Estimates, from a fitted model

For each compound: ML-estimated volume per atom [Å³]; ML-estimated shear modulus [GPa]; ML-estimated thermal conductivity [W/mK]; ML-estimated Debye temperature Θ_D [K]; ML-estimated compression modulus [gigapascals]
RbIn(SnSe3)2: 30.6 11.0 0.70 160 19.7
LiPr(TeO4)2: 13.00 45.3 2.6 380 97
Ca3Fe7ClO13: 11.78 59 4.4 510 141
Ba1.5Sr0.5ZnWO6: 13.33 59 2.3 350 132
EuVH7C2NO5: 9.77 20.6 1.9 370 38.8
TiN0.9021O0.0279: 9.70 187 49 840 298
SrGd2Sb2O7: 16.14 36.9 1.3 310 75
K2Rb2B10O17: 12.46 24.1 2.7 410 33.7
rubidium gallium antimonide Rb6GaSb3: 40.9 6.9 0.59 130 17.0
ErGe2Cu2: 16.52 51 34 330 104
niobium thallium sulfide NbTl3S4: 27.9 8.0 0.45 130 23.5
samarium magnesium arsenide SmMg2As2: 23.7 43.4 4.9 340 56
potassium sulfide K3S11: 26.7 6.8 1.3 200 11.8
B2W5O14: 11.10 78 6.4 430 172
samarium yttrium selenide Sm2Y3Se2: 27.5 31.0 6.5 240 60
NiH5AsCO7: 9.56 22.5 1.7 410 42.5
Na2Lu2B2O7: 12.09 41.1 2.4 390 89
titanium gallium oxide Ti3Ga2O: 13.70 85 3.3 470 166
Ba2YGaCu2O7: 13.81 60 2.8 400 106
GePdPt2: 14.59 58 2.7 250 214
CeSbO2Br2 (P21/c): 22.6 19.7 1.2 210 33.9
PtH6O4N3Cl: 10.73 9.4 1.5 250 19.1
strontium titanium platinum oxide Sr4Ti3PtO12: 12.00 79 2.8 450 157
cerium bismuth chloride Ce10Bi5Cl4 (I4/mcm): 30.5 24.2 1.2 170 53
terbium tungsten oxide Tb3WO7: 13.23 71 1.6 400 142
K2LiC3S3O9F9: 14.86 6.1 1.1 210 10.4
intermetallic PrBe2 (P63/mmc): 17.20 35.9 15 340 63
intermetallic Er0.92Zr0.08: 30.0 26.7 6.5 180 46.0
Br2H20MnO6Te8: 16.05 7.5 1.3 180 16.4
K3SbI2Br4: 38.1 6.0 0.39 130 12.3
KBiS0.5W0.5Cl2O4: 19.53 13.9 0.74 200 28.2
EuYSiWN5: 13.31 78 5.0 420 139